Within ML-r²SCAN+rVV10, amorphous Pb68Ta16Si16 oxide (remark: a learned potential made the glass) is found to have a Young's modulus of 37.7 GPa.
Within ML-r²SCAN with HSE06's shift, melt-quenched amorphous Ge$_{25}$As$_{42}$Te$_{33}$ (at.%) (remark: a learned potential made the glass; this method failed a lab check) is found to have an estimated Tauc optical gap of 0.60 eV.
Within ML-r²SCAN+rVV10, the molybdenum disilicide-type WSi$_2$(110)/Pt$_3$Sn(111) interface (remark: this method failed a lab check) is found to have a work of separation of 3.58 J/m².
Ca(001) on Li2CO3(001) (zabuyelite structure) was studied in ML-r²SCAN+rVV10 with HSE06 band edges, where its electron Schottky barrier equals 1.41 eV.
Within ML-r2SCAN meta-GGA, the (310) Ba$_2$RhBe surface (Cmce, No. 64) is found to have a work function Φ of 2.36 eV.
Within ML-r²SCAN+rVV10, melt-quenched amorphous In$_{27}$Ge$_{10}$Te$_{63}$ (at.%) (remark: a learned potential made the glass) is found to have an energy of formation of -0.18 eV per atom.
NaU$_4$O$_{12}$ (P2, No. 3) was studied in ML-r2SCAN meta-GGA, where its formation energy from the elements equals -3.21 eV per atom.
the (010) LaPdCd$_2$ surface (Cmcm, No. 63) was studied in ML-r2SCAN meta-GGA, where its γ$_{surf}$ equals 0.95 J/m².
the NbCr$_2$/AlGaN$_2$(000$\bar{1}$) contact was studied in ML-r2SCAN meta-GGA, where its interfacial energy equals 1.11 J/m².
Within ML-r²SCAN+rVV10, VHf$_7$N$_8$ (I4/mcm, No. 140) is found to have a bulk modulus K of 280 GPa.
Mg$_{13}$Zn$_{32}$Ge$_{14}$B (Cm, No. 8) was studied in ML-r²SCAN, quasi-harmonic to first order, where its direction-averaged linear expansion coefficient α$_L$(300 K) computed with the r2SCAN functional equals 18.6 10⁻⁶/K.
the (010) CdBe$_2$S$_3$ surface (Imm2, No. 44) was studied in ML-r2SCAN meta-GGA, where its ionization potential (IP) equals 6.46 eV.
the rock salt-type LiCl(001)/TiAl(101) interface was studied in ML-r²SCAN+rVV10 (remark: this method failed a lab check), where its work of separation equals 0.34 J/m².
Bi$_8$Se$_3$SO$_{24}$ (R$\bar{3}$c, No. 167) was studied in ML-GW (G0W0@r²SCAN), where its estimated energy gap equals 4.38 eV.
Within ML-r²SCAN+rVV10 with HSE06 band edges, CoAl(110) on In2O3(01−12) (corundum structure) is found to have an electron Schottky barrier of -0.44 eV.
C15H14O3 (Pc) was studied in ML-r²SCAN+rVV10, where its effective mass (holes) equals 8.8 m0.
the Y$_5$Si$_3$/Ge(100) contact was studied in ML-r²SCAN with HSE06 band edges (remark: this method failed a lab check), where its electron Schottky barrier equals 0.28 eV.
P63/mmc Ti2AlN(0001) on Fd-3m LaPt2(100) was studied in ML-r²SCAN+rVV10 (remark: this method failed a lab check), where its work of separation equals 3.77 J/m².
the B-terminated aluminium diboride-type TaB$_2$(0001)/CuZn(110) interface was studied in ML-r²SCAN+rVV10 (remark: this method failed a lab check), where its work of separation equals 2.76 J/m².
Nb(110) [Im$\bar{3}$m]/CdS(111)A [F$\bar{4}$3m] was studied in ML-r²SCAN+rVV10 with HSE06 band edges (remark: this method failed a lab check), where its electron Schottky barrier equals 0.18 eV.
An I-for-Se substitution in AlSe (R3m, No. 160) (growth conditions giving the lowest defect formation energy) was studied in ML-r²SCAN+rVV10 with HSE06 band edges (remark: further charges may be stable), where its E$_{form}$ (E$_F$ at midgap) equals 1.26 eV.
Within ML-r²SCAN+rVV10, CdSiP2 (P-1) (remark: without LO-TO splitting) is found to have a highest Γ-point phonon frequency of 511 1/cm.
Within ML-r2SCAN meta-GGA, YAgSnS$_3$ (R3c, No. 161) is found to have a r2SCAN electronic dielectric constant of 8.2.
the (110) Ba$_3$Ga$_4$ surface (Immm, No. 71) was studied in ML-r2SCAN meta-GGA, where its work function Φ equals 2.44 eV.
Within ML-r2SCAN meta-GGA, crystalline TiWC2 on amorphous HfSiO4 (remark: a learned potential made the glass) is found to have an unrelaxed interfacial separation energy per unit area of 0.92 J/m².
Within ML-r²SCANh, Ag$_2$MoO$_4$ (I4/m, No. 87) is found to have a static dielectric constant κ of 9.1.
An isolated Pd impurity in Sr (P6$_3$/mmc, No. 194) was studied in ML-r2SCAN meta-GGA, where its ΔH$_{sol}$ (elemental solute reference) equals -0.48 eV.
Within ML-r²SCAN+rVV10, the (310) Ca$_6$Bi$_2$Pd$_5$Pt$_6$ surface (P2/m, No. 10) is found to have a work function Φ of 3.70 eV.
Within ML-r²SCAN with HSE06 band edges, Nb3Ga2 on ZnTe(110) (remark: this method failed a lab check) is found to have an electron Schottky barrier of 1.05 eV.
BaHo$_2$CoO$_5$ (I$\bar{4}$, No. 82) was studied in ML-HSE06, on the structure from r²SCAN+U, where its clamped-ion dielectric permittivity ε(∞) equals 4.18.
Mn2CoNiF12 (Imm2) was studied in ML-r²SCAN+U, where its electron effective mass equals 2.27 m0.
Within ML-r²SCAN+U, Ba$_4$P$_3$ScO$_{12}$ (I$\bar{4}$m2, No. 119) (remark: without LO-TO splitting) is found to have a highest Γ-point phonon frequency of 1051 1/cm.